Calculated results with some random noise added

approximate HSE06 predicts that C on Ga's site in alpha-GaN has a transition level above valence band (+2/+1) of -0.21 eV. approximate HSE06 predicts that the Ge interstitial [0] in α-Al2O3 has a rate-limiting migration barrier (within the (0 0 1) plane) of 2 eV. approximate HSE06 predicts that nitrogen in place of one oxygen atom paired with a H_i interstitial in β-Ga2O3 has a transition level above valence band (+2/0) of 1.27 eV. approximate HSE06 predicts that tellurium in place of one arsenic atom beside silicon replacing an aluminum atom in zinc-blende AlAs [F-43m] has a (+2/0) level measured from the valence band maximum of 1.18 eV.